# Neural-network predictions for real and hypothetical materials

We ran ML-r2SCAN with HSE06 band edges on Pt₂Sn₃ deposited on GaAs(110) (remark: this method failed a lab check) and found that its electron injection barrier is 0.8 eV.